Rough figures, taken from calculations and perturbed at random.

The approximate r2SCAN+rVV10 with HSE06 band edges result for the valence band lineup (BiTeI measured from PtSe2) of PtSe2 on BiTeI (remark: this method failed a lab check: barrier for holes) is -0.28 eV.
At the approximate PBE0 level, the E_bind (P(Si) (q = +1) + V(Si) (q = -4) → (P(Si)-V(Si)) (q = -3), isolated defects minus complex) for a silicon vacancy adjacent to substitutional phosphorus on the silicon site in low quartz (O2Si) (remark: P_Si–v_Si(-3) may not be converged; v_Si(-4) may not be converged) is about 4.3 eV.
Note that the approximate HSE06 + SOC conduction band lineup (Zn0.5Cd0.5S measured from ZnS0.4375Te0.5625) for the ZnS1−xTex (x = 0.5625)–ZnxCd1−xS (x = 0.5) heterointerface on a (001) ZnSe substrate is -0.7 eV.
Density functional theory with approximate HSE06 puts the migration barrier for 3D percolation for interstitial gallium diffusion in garnet Al5O12Y3 (1+ charge state) at about 0.09 eV.
With the approximate HSE06 functional, the E_bind (neutral pair from neutral constituents, isolated defects minus complex) for substitutional barium on the hafnium site adjacent to substitutional aluminum on the hafnium site in m-HfO2 (remark: the host may rearrange around Al_Hf–Ba_Hf(0); the host may rearrange around Ba_Hf(0)) works out to about 2.32 eV.
For Al on Si's site next to P on Si's site in diamond cubic Si (Fd-3m), the energy of the lowest-lying structure found with net charge 0 and pair distance 5.45 Å, referenced to the closest pair expected from approximate r²SCAN is about 0.66 eV.
For substitutional yttrium on the germanium site adjacent to substitutional fluorine on the oxygen site in alpha-quartz GeO2 (remark: Y_Ge can rearrange into a lower defect), approximate HSE06 gives the E_bind (neutral pair from neutral constituents, isolated defects minus complex) as 5.0 eV.
The approximate r²SCAN result for the (2−/0) thermodynamic transition level above the valence band edge of Mg on Hf's site next to Sn on Hf's site in monoclinic HfO2 (P21/c) is 0.5 eV.
Evaluating the (2+/3+) thermodynamic transition level below the conduction band edge for substitutional nitrogen on the oxygen site adjacent to substitutional nitrogen on the oxygen site in m-O2Zr with approximate HSE06 gives 2.6 eV.
